| Formula | Space group | Functional | Hole mass [m_e] |
|---|---|---|---|
| BiCuTiO₄ | P2₁/c, No. 14 | ML-r2SCAN+rVV10 | 4.1 |
| BaAcCuWO₆ | Pmma, No. 51 | ML-r2SCAN | 3.5 |
| Fr₃Rb₂Br₅ | C2/m, No. 12 | ML-r2SCAN+rVV10 | 4.6 |
| ordered Mg₀.₈Zn₀.₂Se | I4̄, No. 82 | ML-r2SCAN+rVV10 | 1.24 |
| ScCrF₅ | P1̄, No. 2 | ML-r2SCAN+U | 14.7 |
| Sc₂Co(SO₄)₂(TeO₃)₂ | P1̄, No. 2 | ML-r2SCAN+U | 13.9 |
| Sr₂Co(SO₃)₃ | P1̄, No. 2 | ML-r2SCAN+U | 13.9 |
| Na4Ir3RuO8 | P212121 | ML-r2SCAN | 5.4 |